* Fm-3m Pd(111)/Fd-3m C(100) stack: ML-r2SCAN+rVV10 (remark: this method failed a lab check) work of separation 4.53 J m⁻²
* amorphous As35Ga17Te48: an ML model of a learned potential mass per unit volume 5.18 g/cm³
* orthorhombic Ir2Zn2B (space group #63): ML-r²SCAN (remark: without LO-TO splitting) maximum zone-center phonon frequency (no LO-TO splitting) 739 cm^-1
* Ge/Si0.84375Ge0.15625 heterojunction, pseudomorphic on Si0.75Ge0.25(001): ML-HSE06 + SOC (remark: this method failed a lab check) valence band offset (Ge relative to Si0.84375Ge0.15625) 0.85 eV
* NaNdMo2O8 (space group Pbcn), interstitial H, in the growth that favours it most: ML-r2SCAN with HSE06 band edges (remark: further charges may be stable) E_form (EF at midgap) 0.16 eV
* tetragonal MgSb2 (space group #98): ML-r²SCAN valence-band hole effective mass 0.48 mₑ
* amorphous molybdenum-niobium-lanthanum alloy (70 at.% Mo, 16 at.% Nb and 14 at.% La): ML-r²SCAN (remark: a learned potential made the glass) ΔE_form 0.32 eV per atom
* monoclinic C4H8Cl4NOP (space group #14): ML-HSE estimated E_gap 5.65 eV
* monoclinic CsZn5Cl11 (space group #12), (010) facet: ML-RPBE H adsorption energy (RPBE) 1.48 eV
* GaAs/In0.3125Al0.6875As heterojunction, pseudomorphic on GaAs(110): ML-HSE06 + SOC (remark: this method failed a lab check) conduction band offset (In0.3125Al0.6875As relative to GaAs) 0.10 eV
* monoclinic BaZn2O3 (space group #9), (211) facet: ML-r2SCAN+rVV10 ionisation energy 4.55 eV
* Si/MgS0.8125Se0.1875 heterojunction, pseudomorphic on Ge0.96875Sn0.03125(001): ML-HSE06 + SOC (remark: this method failed a lab check) conduction band offset (MgS0.8125Se0.1875 relative to Si) 0.92 eV
* Fm-3m HfN(100) on P4/nmm CaHCl(001): ML-r2SCAN+rVV10 (remark: this method failed a lab check) work of separation 0.47 J m⁻²
* monoclinic Ba(ClO3)2·H2O (space group #15), point defect N_O: ML-r2SCAN with HSE06 band edges (remark: further charges may be stable) (+/0) donor level above the valence band 1.24 eV
* orthorhombic Sr3Au4Ru4 (space group #71): ML-r²SCAN ωp 3.04 eV
* Fm-3m ScS(100) on P2/c GdTaO4(001), fit 2: ML-r2SCAN+rVV10 with HSE06 band edges (remark: this method failed a lab check; 4f levels left out) Schottky barrier Φn 0.58 eV
* orthorhombic SrZnF4 (space group #36): ML-r²SCAN (remark: without LO-TO splitting) maximum zone-center phonon frequency (no LO-TO splitting) 492 cm^-1
* tetragonal Rh2InMn (space group #123), (103) facet: ML-r2SCAN+rVV10 electron work function 4.49 eV
* interface between Bi(0001) and ruthenium diboride-structured OsB2(110): ML-r2SCAN+rVV10 (remark: this method failed a lab check) work of separation 1.09 J m⁻²
* InMn2O5 (space group Cc): ML-r2SCAN+U elastic shear modulus 70 GPa
* Sc2Nb2RuRh3 (space group I4/mcm): ML-GGA-PBEsol estimated E_gap 0.00 eV
* PoGe (space group I41/a), (231) surface: ML-r²SCAN surface energy per unit area 0.26 J m⁻²
* orthorhombic Pt6Cu5B (space group #71): ML-r²SCAN ωp 5.48 eV
* amorphous Si21Te46Se33: ML-HSE (remark: a learned potential made the glass) estimated gap without tail states 1.84 eV